formula & space group & case & method & remark & result \\
\hline
TmTl(100) (Pm-3m) on MoS2(0001) (P6_3/mmc) & - & - & ML-r2SCAN+rVV10 with HSE06 band edges & this method failed a lab check; 4f levels left out & ΦBn 0.58 eV \\
ZrO2(001) (P4_2/nmc)/CsPbBr3(100) (Pm-3m) junction, lattice match 2 & - & - & ML-r2SCAN+rVV10 with HSE06 band edges & - & Ev(ZrO2) - Ev(CsPbBr3) -3.25 eV \\
B in the Al matrix (T = 650 K) & - & - & ML-DFT-r2SCAN & - & grain boundary segregation free energy -0.80 eV \\
Ti2GaN(0001) (P6_3/mmc)/InGaSb2(100) (P-4m2) [zincblende (110)] & - & - & ML-r2SCAN+rVV10 & this method failed a lab check & work of separation W_sep 2.78 J/m^2 \\
Pd2LiO3 & R-3m, no. 166 & - & ML-DFT-r2SCAN & - & static dielectric constant κ 13.5 \\
In0.4375Al0.5625As0.75P0.25/Al0.6875Ga0.3125As heterostructure, pseudomorphic on GaAs(001) & - & - & ML-HSE06 with spin–orbit coupling & this method failed a lab check & Ec(Al0.6875Ga0.3125As) - Ec(In0.4375Al0.5625As0.75P0.25) 0.05 eV \\
NbCu2KS4 & Ama2, no. 40 & carriers: both & ML-HSE06 with spin-orbit coupling where it matters, over all directions & - & electron effective mass m* 2.23 m₀ \\
crystalline NiRh on amorphous HfO2 & - & - & ML-DFT-r2SCAN & a learned potential made the glass; this method failed a lab check & WF_eff 4.79 eV \\
VCd2BiO6 & Pnma, no. 62 & - & ML-DFT-r2SCAN & - & static dielectric constant κ 15.4 \\
Zr4TeS3 & P-6m2, no. 187 & - & ML-DFT-r2SCAN & - & bulk modulus B 133 GPa \\
NbSc7 & I4/mmm & (001) surface & ML-DFT-r2SCAN & - & E_ads(O) from r2SCAN -3.82 eV \\
ScAuBaSe3 & P2_1/m, no. 11 & - & ML-r2SCAN+rVV10 & - & electron effective mass m* 0.44 m₀ \\
AlFeO4 & P2_1/c, no. 14 & V_O defect & an ML model of the study of a defect (r2SCAN, against HSE06's band edges) & further charges may be stable & defect formation energy E_f (EF at midgap, most favorable chemical potentials) 1.09 eV \\
Re(0001) on a ZnGa2O4(001) (spinel structure) substrate & - & - & ML-r2SCAN+rVV10 with HSE06 band edges & - & ΦBn 0.96 eV \\
GaHgSe2 & C2/c, no. 15 & - & ML-r2SCAN+rVV10 and HSE06 & - & static dielectric constant κ 12.8 \\
Pt5Ga3/GaSb(110) & - & - & ML-DFT-r2SCAN & - & interfacial energy per unit area (γ_int) 0.31 J/m^2 \\